We used a machine-learned model to estimate what the named method would give for every value below; these are not calculations or measurements. Some random noise has been added.

The ML-estimated r²SCAN result for the relaxed separation work of iridium(001) on TiO2-terminated barium titanate (001) with Mn at an areal density of 6.3 nm^-2 between them (remark: not checked against measurements) is 2.2 J/m^2.
When Be on Si's site next to In on Ge's site in zinc-blende SiGe (F-43m, an ordered alloy) is treated with ML-estimated HSE, the E_bind for neutral pair from neutral constituents (positive if bound) is 0.54 eV.
System: the hydrogen–selenium complex (H_Ge–Se_Si) in zinc-blende Si0.5Ge0.5 (F-43m, No. 216, ordered mixed crystal); functional: ML-estimated HSE; E_bind (neutral defects, positive means attraction): 2.9 eV.
As for the W_Ge–In_Si complex in zinc-blende Si0.5Ge0.5 (an ordered alloy), the binding energy of the complex (positive means attraction) for neutral defects with ML-estimated HSE comes out at 0.1 eV.
